Estimated by a model fitted to DFT

Pd2Si(11-21)/Ta5Ge3(110); surrogate r2SCAN+rVV10; work of interfacial separation: 3.79 J/m2
Pm-3m ZrRu(100) on P4/nmm CuMnAs(001); surrogate r2SCAN+rVV10; work of interfacial separation: 3.81 J/m2
PrHg(111)/MgB9N(0001); surrogate r2SCAN+rVV10 (remark: this method failed a lab check: work of separation); work of interfacial separation: 2.6 J/m2
Pd20Te7(11-20)/Zr(10-10); surrogate r2SCAN+rVV10; work of interfacial separation: 3.86 J/m2
Pm-3m SrHg(100) on I4/mcm TiSb2(101); surrogate r2SCAN+rVV10; work of interfacial separation: 1.51 J/m2
PtO2(010)/MgWO4(010); surrogate r2SCAN+rVV10; work of interfacial separation: 0.71 J/m2
ThRh3(100)/LaSb(100); surrogate r2SCAN+rVV10; work of interfacial separation: 3.06 J/m2
Ni2Si(100)/TmTl(110); surrogate r2SCAN+rVV10; work of interfacial separation: 3.13 J/m2
V3Si(100)/Pd(111); surrogate r2SCAN+rVV10; work of interfacial separation: 4.87 J/m2
P21/c Pt5Se4(001) on Ibam Ba2ZnAs2(010); surrogate r2SCAN+rVV10 (remark: this method failed a lab check: work of separation); work of interfacial separation: 0.99 J/m2
Pb(111)–Al-terminated LiAlO2(101) interface; surrogate r2SCAN+rVV10 (remark: this method failed a lab check: a work of adhesion's change between two substrates); work of separation (WoS): 0.59 J/m2
TiIr3(110)/BaO(100); surrogate r2SCAN+rVV10 (remark: this method failed a lab check: work of separation); work of interfacial separation: 1.35 J/m2
HfRu(110)/RbTmS2(10-14); surrogate r2SCAN+rVV10 (remark: this method failed a lab check: work of separation); work of interfacial separation: 1.55 J/m2
I4/mmm TiH2(101) on P3221 SiO2(10-10); surrogate r2SCAN+rVV10 (remark: this method failed a lab check: work of separation); work of interfacial separation: 2.26 J/m2
Ca(001)–BaWO4(101) interface; surrogate r2SCAN+rVV10 (remark: this method failed a lab check: a work of adhesion's change between two substrates); work of separation (WoS): 0.8 J/m2
BaNbO3(100)/hexagonal CuAlO2(10-10); surrogate r2SCAN+rVV10 (remark: this method failed a lab check: work of separation); work of interfacial separation: 1.04 J/m2
I4/mcm Mo5Si3(110) on P63/mcm Hf5Al3N(10-10); surrogate r2SCAN+rVV10; work of interfacial separation: 3.74 J/m2
Pd(100)/KLaS2(10-14); surrogate r2SCAN+rVV10 (remark: this method failed a lab check: work of separation); work of interfacial separation: 1.51 J/m2
Ce(001)–MgAl2O4(001) interface; surrogate r2SCAN+rVV10 (remark: this method failed a lab check: a work of adhesion's change between two substrates); work of separation (WoS): 1.03 J/m2
YbSi2(10-11)/Ti2N(111); surrogate r2SCAN+rVV10; work of interfacial separation: 2.93 J/m2
BiTi8O7(010)/LaPd3(111); surrogate r2SCAN+rVV10; work of interfacial separation: 1.86 J/m2
Ibam SiSe2(010) on Fm-3m SrS(100); surrogate r2SCAN+rVV10; work of interfacial separation: 0.29 J/m2
Ir(111)/WTe2(001); surrogate r2SCAN+rVV10; work of interfacial separation: 1.46 J/m2
Immm Sr2PdO3(001) on Pm-3m BaSnO3(110); surrogate r2SCAN+rVV10; work of interfacial separation: 0.92 J/m2
SrNbO3(100)/PtSn(10-10); surrogate r2SCAN+rVV10; work of interfacial separation: 1.65 J/m2
Cs2P3(001)/KHoS2(0001); surrogate r2SCAN+rVV10; work of interfacial separation: 0.58 J/m2
Co2Si(100)/PdGa(110); surrogate r2SCAN+rVV10; work of interfacial separation: 3.71 J/m2
Cu(111)/TaRuSb(110); surrogate r2SCAN+rVV10 (remark: this method failed a lab check: work of separation); work of interfacial separation: 3.1 J/m2
Ti3B4(001)/FeAl6(100); surrogate r2SCAN+rVV10; work of interfacial separation: 3.18 J/m2
P6222 NbSi2(10-10) on P-3m1 ZrSe2(0001); surrogate r2SCAN+rVV10 (remark: this method failed a lab check: work of separation); work of interfacial separation: 1.25 J/m2
K(110) on Ni2Si(101) (Co2Si structure); surrogate r2SCAN+rVV10 (remark: this method has passed no lab check, and failed one on pairs that react); work of separation (WoS): 1.27 J/m2
Mo3B2(100)/Ho(0001); surrogate r2SCAN+rVV10; work of interfacial separation: 4.11 J/m2